Surrogate-model predictions

Calculations on a nearest-neighbor pair of Bi at a Si site and B substituting for Si in 4H-SiC (space group P63mc) with ML-HSE06 (remark: shallow levels aren't counted) yield a ε(0/-2) − E_V of 2.8 eV.
Calculations on the La_Hf-F_i complex in m-HfO2 with ML-predicted HSE06 (remark: shallow levels aren't counted) yield a 0/-2 level relative to the VBM of 1.69 eV.
Calculations on the Cr interstitial paired with Si substituting for La at nearest-neighbour distance in hexagonal La2O3 with ML-estimated HSE06 (remark: shallow levels aren't counted) yield a transition level above valence band (+7/+5) of 0.42 eV.
With surrogate HSE06, we obtain for the first-neighbour pair formed by the V_O defect and C occupying one O site in cubic Sc2O3 (remark: shallow levels aren't counted) a location of ε(-1/-2) above the valence band edge of 5 eV.
With ML-HSE06, we obtain for the B_In substitutional defect in the first coordination shell of an extra N atom between lattice sites in In0.5Ga0.5As, with In and Ga in alternate (001) planes (the real alloy is mostly random) (remark: shallow levels aren't counted) a 0/-1 level relative to the VBM of 0.53 eV.
Calculations on an O interstitial beside Sc on the Si site in β-Si3N4 with surrogate HSE06 (remark: shallow levels aren't counted) yield a 0/-1 charge-state transition energy above the VBM of 0.87 eV.
Calculations on a nearest-neighbor pair of tungsten replacing a titanium atom and carbon on the titanium site in anatase (TiO2) with ML-predicted HSE06 (remark: shallow levels aren't counted) yield a +4/+3 thermodynamic level (from VBM) of 0.34 eV.
With ML-HSE06, we obtain for a nearest-neighbor pair of a Na atom at an interstitial site and P at a Hf site in HfZrO4 (space group Pc) (an ordered alloy) (remark: shallow levels aren't counted) a thermodynamic 0/-2 level above the valence band of 4.71 eV.
Calculations on a single As atom replacing C paired with Pd occupying one C site at nearest-neighbour distance in diamond with estimated HSE06 (remark: shallow levels aren't counted) yield a thermodynamic charge transition level (0/-1) from the valence band of 3.05 eV.
Calculations on the Sc_Mg-Sr_Mg complex in rock-salt MgO with ML-estimated HSE06 (remark: shallow levels aren't counted) yield a ε(0/-1) referenced to the valence band edge of 6.4 eV.
Calculations on the S_O substitutional defect and a single Cu interstitial side by side in α-Al2O3 with estimated HSE06 (remark: shallow levels aren't counted) yield a ε(+4/+3) referenced to the valence band edge of 0.62 eV.
Calculations on the Na interstitial and the Fe interstitial side by side in silicon with ML-estimated HSE06 (remark: shallow levels aren't counted) yield a +2/+1 charge-state transition energy above the VBM of 0.33 eV.
With ML-predicted HSE06, we obtain for Ag on Ga's site next to a vacancy of As in zinc-blende GaAs (remark: shallow levels aren't counted) a +1/-1 ionization level above the VBM of 0.49 eV.
Calculations on the C_i-C_i pair in wurtzite GaN with estimated HSE06 (remark: shallow levels aren't counted) yield a thermodynamic +1/0 level above the valence band of 1.75 eV.
With ML-predicted HSE06, we obtain for Mg in place of one W atom beside a Mg_W substitution in bulk 2H-WSe2 (remark: shallow levels aren't counted) a 0/-1 charge-state transition energy above the VBM of 0.59 eV.
Calculations on In on Ge's site next to S on O's site in quartz-type GeO2 with ML-HSE06 (remark: shallow levels aren't counted) yield a location of ε(+1/0) above the valence band edge of 2.16 eV.
Calculations on titanium in place of one zinc atom beside an Ag_Ga substitution in InGaZnO4 (space group P2/m) (an ordered alloy) with estimated HSE06 (remark: shallow levels aren't counted) yield a position of the +1/0 level above the VBM of 0.87 eV.
Calculations on the O_N-Be_i complex in sinoite (Si2N2O) with estimated HSE06 (remark: shallow levels aren't counted) yield a transition level for -2/-3 relative to the VBM of 6.3 eV.
Calculations on a nearest-neighbor pair of Si replacing a N atom and an As_N substitution in wurtzite AlN (space group P63mc) with estimated HSE06 (remark: shallow levels aren't counted) yield a ε(+5/+3) − E_V of 0.01 eV.
With ML-HSE06, we obtain for an interstitial Cl atom with the Si-on-B substitution as its nearest neighbour in c-BAs (remark: shallow levels aren't counted) an energy of the +1/0 transition above the valence band top of 0.58 eV.
Calculations on the Al_B-Fe_B pair in cubic BN with ML-estimated HSE06 (remark: shallow levels aren't counted) yield a 0/-1 level relative to the VBM of 3.9 eV.
Calculations on a nearest-neighbor pair of substitutional Ta on the Zr sublattice and a Mo atom occupying a Zr site in monoclinic ZrO2 (space group P21/c) with ML-HSE06 (remark: shallow levels aren't counted) yield a +2/+1 ionization level above the VBM of 3.08 eV.
Calculations on a nearest-neighbor pair of a scandium atom occupying a silicon site and substitutional boron on the silicon sublattice in α-quartz SiO2 with estimated HSE06 (remark: shallow levels aren't counted) yield an energy of the 0/-1 transition above the valence band top of 1.93 eV.
With surrogate HSE, we obtain for a defect pair of substitutional Ge on the In site and the vanadium interstitial in bixbyite In$_2$O$_3$ (remark: shallow levels aren't counted) a transition level above valence band (+4/+3) of 1.7 eV.
Calculations on a complex of a Li atom occupying a Ga site and a N atom at an interstitial site in β-Ga2O3 with estimated HSE06 (remark: shallow levels aren't counted) yield a ε(-2/-3) above the valence band maximum of 3.92 eV.
With ML-predicted HSE06, we obtain for Ni in place of one Zn atom next to a K atom at an interstitial site in zinc-blende ZnTe (remark: shallow levels aren't counted) a ε(0/-1) referenced to the valence band edge of 1.42 eV.
Calculations on substitutional N on the O sublattice paired with N replacing an O atom in rutile SnO2 with ML-estimated HSE06 (remark: shallow levels aren't counted) yield a thermodynamic +2/0 level above the valence band of 1.85 eV.
Calculations on N at an interstitial site as a nearest neighbour of Cl occupying one O site in wurtzite BeO (space group P63mc) with ML-predicted HSE06 (remark: shallow levels aren't counted) yield a +3/+2 charge-state transition energy above the VBM of 0.58 eV.
Calculations on the Ti_W substitutional defect paired with the O_S substitutional defect at nearest-neighbour distance in 2H-WS2 (space group P63/mmc) with ML-HSE06 (remark: shallow levels aren't counted) yield a thermodynamic charge transition level (0/-1) from the valence band of 0.2 eV.
With surrogate HSE06, we obtain for Zn substituting for Ge in the first coordination shell of Zn substituting for Ge in diamond-cubic Ge (remark: shallow levels aren't counted) a -3/-4 ionization level above the VBM of 0.7 eV.